Approximate values from a learned model for known or invented materials (not simulated directly):

ML-DFT-r2SCAN predicts that a largely disordered NiRu electrode on ZrO2, with 7 interfacial O atoms per nm² (remark: a learned potential made the glass) has an ideal work of separation with unrelaxed surfaces of 2.2 J m-2. ML-DFT-r2SCAN predicts that a Ni3Zr electrode on HfO2 (remark: a learned potential made the glass) has an ideal work of separation with unrelaxed surfaces of 2.8 J m-2. ML-DFT-r2SCAN predicts that a Pb3Sr electrode on Al2O3 (remark: a learned potential made the glass) has an ideal work of separation with unrelaxed surfaces of 1.2 J m-2. ML-DFT-r2SCAN predicts that an AuCu electrode on ZrO2, with 2 interfacial O atoms per nm² (remark: a learned potential made the glass) has an ideal work of separation with unrelaxed surfaces of 1.9 J m-2. ML-DFT-r2SCAN predicts that Lu3Cu on amorphous HfO2 (remark: a learned potential made the glass) has an ideal work of separation with unrelaxed surfaces of 4.1 J m-2. ML-DFT-r2SCAN gives a crystalline Cr3Hf electrode on Al2O3, with 2 interfacial O atoms per nm² (remark: a learned potential made the glass) an ideal work of separation with unrelaxed surfaces of 3.3 J m-2. ML-DFT-r2SCAN predicts that a crystalline Ti3HfC4 electrode on Al2O3, with 2 interfacial O atoms per nm² (remark: a learned potential made the glass) has an ideal work of separation with unrelaxed surfaces of 3.4 J m-2. ML-DFT-r2SCAN predicts that a Mn3W electrode on HfSiO4 (remark: a learned potential made the glass) has an ideal work of separation with unrelaxed surfaces of 1.7 J m-2. ML-DFT-r2SCAN gives Ir3Cu on amorphous Al2O3 (remark: a learned potential made the glass) an ideal work of separation with unrelaxed surfaces of 1.5 J m-2. ML-DFT-r2SCAN predicts that a Tl3Hf electrode on ZrO2 (remark: a learned potential made the glass) has an ideal work of separation with unrelaxed surfaces of 1.3 J m-2. ML-DFT-r2SCAN predicts that a BiLa electrode on Al2O3 (remark: a learned potential made the glass) has an ideal work of separation with unrelaxed surfaces of 1.7 J m-2. ML-DFT-r2SCAN gives a MoSb electrode on ZrO2 (remark: a learned potential made the glass) an ideal work of separation with unrelaxed surfaces of 0.4 J m-2. ML-DFT-r2SCAN predicts that a crystalline Ti3ZrN4 electrode on HfSiO4 (remark: a learned potential made the glass) has an ideal work of separation with unrelaxed surfaces of 1.1 J m-2. ML-DFT-r2SCAN predicts that a BiNi electrode on SiO2 (remark: a learned potential made the glass) has an ideal work of separation with unrelaxed surfaces of 0.0 J m-2. ML-DFT-r2SCAN gives BiCa on amorphous HfO2 (remark: a learned potential made the glass) an ideal work of separation with unrelaxed surfaces of 2.0 J m-2. ML-DFT-r2SCAN gives crystalline PdW on amorphous ZrO2 (remark: a learned potential made the glass) an ideal work of separation with unrelaxed surfaces of 2.6 J m-2. ML-DFT-r2SCAN predicts that a crystalline Rh3Hf electrode on ZrO2 (remark: a learned potential made the glass) has an ideal work of separation with unrelaxed surfaces of 3.1 J m-2. ML-DFT-r2SCAN predicts that a crystalline Ta3WN4 electrode on Al2O3, with 2 interfacial O atoms per nm² (remark: a learned potential made the glass) has an ideal work of separation with unrelaxed surfaces of 1.6 J m-2. ML-DFT-r2SCAN predicts that crystalline TlTi on amorphous ZrO2 (remark: a learned potential made the glass) has an ideal work of separation with unrelaxed surfaces of 2.4 J m-2. ML-DFT-r2SCAN gives a crystalline MoOs electrode on ZrO2 (remark: a learned potential made the glass) an ideal work of separation with unrelaxed surfaces of 2.9 J m-2. ML-DFT-r2SCAN predicts that a crystalline NbAlC2 electrode on HfO2 (remark: a learned potential made the glass) has an ideal work of separation with unrelaxed surfaces of 2.7 J m-2. ML-DFT-r2SCAN gives a BiCa electrode on HfO2, with 2 interfacial O atoms per nm² (remark: a learned potential made the glass) an ideal work of separation with unrelaxed surfaces of 2.6 J m-2. ML-DFT-r2SCAN gives a crystalline TaWC2 electrode on ZrO2, with 2 interfacial O atoms per nm² (remark: a learned potential made the glass) an ideal work of separation with unrelaxed surfaces of 3.6 J m-2. ML-DFT-r2SCAN gives crystalline WNi on amorphous SiO2 (remark: a learned potential made the glass) an ideal work of separation with unrelaxed surfaces of 1.6 J m-2. ML-DFT-r2SCAN gives a Cd3Bi electrode on SiO2 (remark: a learned potential made the glass) an ideal work of separation with unrelaxed surfaces of 0.1 J m-2. ML-DFT-r2SCAN predicts that a HfIn electrode on HfSiO4 (remark: a learned potential made the glass) has an ideal work of separation with unrelaxed surfaces of 0.8 J m-2. ML-DFT-r2SCAN predicts that largely disordered Ru3Ti on amorphous ZrO2 (remark: a learned potential made the glass) has an ideal work of separation with unrelaxed surfaces of 3.4 J m-2. ML-DFT-r2SCAN predicts that a crystalline PtAl electrode on Al2O3, with 2 interfacial O atoms per nm² (remark: a learned potential made the glass) has an ideal work of separation with unrelaxed surfaces of 2.7 J m-2. ML-DFT-r2SCAN gives a crystalline IrPb electrode on Al2O3 (remark: a learned potential made the glass) an ideal work of separation with unrelaxed surfaces of 0.4 J m-2. ML-DFT-r2SCAN gives a MnNb electrode on HfO2 (remark: a learned potential made the glass) an ideal work of separation with unrelaxed surfaces of 3.0 J m-2. ML-DFT-r2SCAN predicts that crystalline Ta3Si on amorphous Al2O3 with 4.5 O/nm² between them (remark: a learned potential made the glass) has an ideal work of separation with unrelaxed surfaces of 2.4 J m-2. ML-DFT-r2SCAN predicts that MoZr on amorphous HfSiO4 (remark: a learned potential made the glass) has an ideal work of separation with unrelaxed surfaces of 2.4 J m-2.